Machine-learning estimates, not calculations

formula & space group & system & functional & remark & result \\
\hline
AlN & - & complex formed by a Ti-on-Al substitution and a La-on-Al substitution & ML-estimated HSE06 & - & association energy for La_Al⁺¹ + Ti_Al⁺¹ ⇌ (La_Al-Ti_Al)⁺² (energy cost of separating the pair) -0.15 eV \\
theta-Al2O3 & - & complex formed by a La-on-Al substitution and a Ga-on-O substitution & ML-estimated HSE06 & shallow levels aren't counted & Ec − ε(+1/0) 3 eV \\
Ge & - & complex formed by a substitutional O dopant and a substitutional N dopant & surrogate HSE06 & - & association energy for neutral defects (energy cost of separating the pair) 2.18 eV \\
anatase TiO2 & I41/amd & complex formed by a Sn-on-Ti substitution and a Mg-on-Ti substitution & ML-predicted HSE06 & - & association energy for Mg_Ti⁻² + Sn_Ti⁰ ⇌ (Mg_Ti-Sn_Ti)⁻² (energy cost of separating the pair) 0.01 eV \\
HfO2 & Pca21 & Lu on Hf's site next to Si on Hf's site & ML-estimated HSE06 & shallow levels aren't counted & ε(−1/−2) − Ev 5.19 eV \\
ZnO & - & V_O-mediated I_O diffusion, +3 charge state & estimated HSE06 & - & migration barrier 1.95 eV \\
alpha-quartz SiO2 & P3221 & Sn on Si's site next to interstitial vanadium (V, which isn't a vacancy) & ML-HSE06 & - & association energy for Sn_Si⁰ + vanadium_i⁺¹ ⇌ (Sn_Si-vanadium_i)⁺¹ (energy cost of separating the pair) 0.97 eV \\
GaN & - & V_Ga-mediated Re_Ga diffusion, -2 charge state & surrogate r²SCAN & - & migration barrier 2.81 eV \\
HfZrO4 & Pc & La on Hf's site next to Sb on Zr's site, an ordered alloy & estimated HSE06 & - & association energy for Fermi level at the host's own trapped hole's level (energy cost of separating the pair) 0 eV \\
hexagonal BN & - & complex formed by Li at an interstitial site and a C-on-B substitution & ML-HSE06 & - & association energy for C_B⁺¹ + Li_i⁺¹ ⇌ (C_B-Li_i)⁺² (energy cost of separating the pair) -1.21 eV \\
β-Ga2O3 & C2/m & N on O's site next to interstitial Cl & ML-HSE06 & - & association energy for N_O⁰ + Cl_i⁺¹ ⇌ (N_O-Cl_i)⁺¹ (energy cost of separating the pair) 0.53 eV \\
cubic Cu2O & Pn-3m & complex formed by a Li-on-Cu substitution and a Hf-on-Cu substitution & ML-estimated HSE06 & shallow levels aren't counted & ε(+1/0) − Ev 1.73 eV \\